Calculated results with some random noise added

- monoclinic HfO2 in P21/c, N on O's site next to Nb on Hf's site: approximate HSE06 hybrid DFT (2-/1-) thermodynamic transition level above the valence band edge 5.01 eV